This document contains no calculations or measurements, only machine-learned estimates of what each named method would give. Some random noise has been added.

Note that the ML-estimated r²SCAN segregation energy (energy change on moving the dopant from inside the semiconductor to its most stable interface site) for gold at an interstitial site in the interfacial region of Ti₃Cu₄/Si (001) (remark: an idealized interface) is -2.66 eV.
For the E_bind (neutral defects, isolated defects minus complex) of a complex of F incorporated on the Ge sublattice and N incorporated on the Si sublattice in zinc-blende GeSi (F4̄3m, chemically ordered alloy), ML-estimated HSE yields 1.9 eV.
Evaluating the work of separation after relaxation for Tl (0001) on Mo₂C (110) with hydrogen impurities at 7.5e14 cm⁻² where the two meet (remark: this method has passed no lab check, and failed one on pairs that react) with ML-estimated r2SCAN+rVV10 gives about 1.68 J/m2.
The relaxed work of separation that ML-estimated r²SCAN assigns to the RuAl (110)/NiGe (011) junction incorporating 5.6 atoms of nitrogen per square nanometre (remark: not checked against measurements) is 1.39 J/m2.
Next is an extra molybdenum atom between lattice sites at the Ni₂In/Ge (110) interface (remark: an idealized interface), where ML-estimated r²SCAN puts the interface segregation energy at -2.8 eV.
In this work, the relaxed work of adhesion for a layer of Bi (0001) on a substrate of BiOCl (001) with 7.4e14 chlorine atoms per square centimetre sandwiched between them (remark: this method failed a lab check: a work of adhesion's change between two substrates) at the ML-estimated r2SCAN+rVV10 level is 0.53 J/m2.
Result for the S2Mg2V cluster in diamond cubic Si (Fd-3m), ML-estimated HSE level, overall cluster binding energy (all species neutral, positive when more stable than the fully separated parts): 8.5 eV.
Next is an interface holding 8.7e14 atoms/cm² of chlorine between Au (001) and TiN (001) (remark: this method has passed no lab check, and failed one on pairs that react), where ML-estimated r2SCAN+rVV10 puts the relaxed separation work (lower of the values for leaving the impurity on the film or on the substrate) at 0.6 J/m2.
Entry for an interface between Mo and Ge (001) containing one tungsten atom in an interstitial position (remark: an idealized interface): ML-estimated r²SCAN segregation energy = about -3.0 eV.
The sequential binding energy (energy with which the preformed neutral cluster holds one further neutral interstitial) for a single platinum interstitial attached to the vacancy-centred Zn4V cluster in Si, according to ML-estimated HSE, is 2.21 eV.
Applied to the Ta_i–Cu_i pair in hafnon (HfSiO4), ML-estimated HSE gives the pairing energy for neutral defects (isolated defects minus complex) as -0.79 eV.
In the ML-estimated r²SCAN description of the Sn (100)/Mo₅Si₃ (101) interface with 1.2e15 atoms/cm² of chlorine (remark: not checked against measurements), the work of separation is 0.5 J/m2.
ML-estimated HSE puts the complex binding energy (neutral pair from neutral constituents, > 0 is attractive) for the Cl-Nb pair (ClGe–NbGe) in α-Ge at about 1.7 eV.
